ML-r²SCAN+rVV10 gives amorphous Hf59B41 oxynitride with 46% N (remark: a learned potential made the glass) a Young's modulus of 137 GPa. ML-r2SCAN predicts that melt-quenched amorphous Cu28Hf8N20W44 (remark: a learned potential made the glass; the modulus is about 15% above a fully relaxed glass's) has a Young's modulus of 169 GPa. ML-r²SCAN+rVV10 gives melt-quenched amorphous B0.64Ga0.22Ti0.14O1.57 (remark: a learned potential made the glass) a Young's modulus of 53 GPa. ML-r²SCAN+rVV10 predicts that melt-quenched amorphous B0.62Hf0.38O1.69 (remark: a learned potential made the glass) has a Young's modulus of 79 GPa. ML-r²SCAN+rVV10 predicts that amorphous Ta51Ge29Ga20 oxide (remark: a learned potential made the glass) has a Young's modulus of 78 GPa. ML-r²SCAN+rVV10 predicts that melt-quenched amorphous Hf0.48Si0.32Mg0.13Zr0.07O1.87 (remark: a learned potential made the glass) has a Young's modulus of 115 GPa. ML-r²SCAN+rVV10 predicts that melt-quenched amorphous Ge10Se58Te32 (remark: a learned potential made the glass) has a Young's modulus of 15.6 GPa. ML-r²SCAN+rVV10 gives amorphous Si61Zr26Al13 oxide (remark: a learned potential made the glass) a Young's modulus of 77 GPa. ML-r²SCAN+rVV10 gives a-Ta0.8Mg0.2 (remark: a learned potential made the glass) a Young's modulus of 111 GPa. ML-r²SCAN+rVV10 predicts that melt-quenched amorphous Sn0.46Mg0.29Si0.13In0.12O1.65 (remark: a learned potential made the glass) has a Young's modulus of 118 GPa. ML-r2SCAN gives amorphous W45Co37B18 (remark: a learned potential made the glass; the modulus is about 15% above a fully relaxed glass's) a Young's modulus of 229 GPa. ML-r2SCAN gives amorphous W34Hf29Pd10Al27 (remark: a learned potential made the glass; the modulus is about 15% above a fully relaxed glass's) a Young's modulus of 146 GPa.